According to ML-r2SCAN+rVV10, amorphous Hf69Cu31 oxynitride with 11% N (remark: a learned potential made the glass) has an energy of formation of -2.97 eV atom⁻¹.

According to ML-r2SCAN+rVV10, (TiO2)0.598(ZrO2)0.315(La2O3)0.087 glass (remark: a learned potential made the glass) has an energy of formation of -3.52 eV atom⁻¹.

According to ML-r2SCAN, glassy Ni79Bi16Co5 (remark: a learned potential made the glass) has an energy of formation of 0.18 eV atom⁻¹.

At the ML-r2SCAN+rVV10 level, (TiO2)0.588(Y2O3)0.203(Al2O3)0.105(SiO2)0.105 glass (remark: a learned potential made the glass) shows an energy of formation of -3.47 eV atom⁻¹.

According to ML-r2SCAN+rVV10, amorphous Si47Al46Zr7 oxide (remark: a learned potential made the glass) has an energy of formation of -3.09 eV atom⁻¹.

According to ML-r2SCAN+rVV10, (Al2O3)0.408(WO3)0.592 glass (remark: a learned potential made the glass) has an energy of formation of -2.67 eV atom⁻¹.

According to ML-r2SCAN+rVV10, amorphous Zr44Mg26Ta16Si14 oxide (remark: a learned potential made the glass) has an energy of formation of -3.30 eV atom⁻¹.

According to ML-r2SCAN+rVV10, (ZnO)0.895(Sc2O3)0.105 glass (remark: a learned potential made the glass) has an energy of formation of -2.02 eV atom⁻¹.

According to ML-r2SCAN+rVV10, amorphous Se19Al10Te71 (remark: a learned potential made the glass) has an energy of formation of -0.05 eV atom⁻¹.

According to ML-r2SCAN+rVV10, As2Sb32Se66 glass (remark: a learned potential made the glass) has an energy of formation of -0.13 eV atom⁻¹.

According to ML-r2SCAN+rVV10, (Ta2O5)0.55(In2O3)0.34(Ga2O3)0.11 glass (remark: a learned potential made the glass) has an energy of formation of -2.61 eV atom⁻¹.

According to ML-r2SCAN+rVV10, Al0.59Mg0.3B0.11O1.176N0.116 glass (remark: a learned potential made the glass) has an energy of formation of -2.89 eV atom⁻¹.